Properties predicted by machine learning for known or invented materials.

## F₄₈Ge₃RuSe₈ (C2/m)
ML-r2SCAN+rVV10 results
bulk modulus K: 18 GPa

## Cu (Fm-3m), dilute Sc solute
ML-DFT (r2SCAN) results
solution energy relative to the elemental solute: 0.0 eV

## CoMnO₈SbSn(0 1 0) slab (Cc)
ML-r2SCAN+U results
surface energy: 1.4 J/m²

## Se₄Sr₂Zr (P2₁/m), Va_Zr⁰, zirconium chemical potential at its upper limit
ML-r2SCAN+rVV10 results
formation energy E_f: 6.4 eV

## amorphous Si₀.₇₄Ti₀.₁₆Y₀.₁O₁.₉₅
an ML model of a learned potential results
mass density: 2.6 g/cm^3

## Y2NbPd9 (P4/mmm), (102) surface
ML-DFT (r2SCAN) results
workfunction: 4.1 eV

## FrAg(NO3)2 (C222)
ML-DFT (r2SCAN) results
predicted band gap E_g: 2.9 eV

## amorphous Ge14As13Se73
ML-hybrid DFT (HSE06) results
remark: a learned potential made the glass
predicted bandgap without tail states: 2.3 eV